Machine-learning estimates, not calculations

HfO2 [Pca21], B on Hf's site next to Y on Hf's site / estimated HSE (remark: shallow levels aren't counted) / (+1/+2) thermodynamic transition level below the conduction band edge: 5.68 eV